Estimated by a model fitted to DFT

According to ML-predicted HSE, Nb diffusing interstitially in 3C-carborundum (charge state 0) has a migration barrier of 1.95 eV.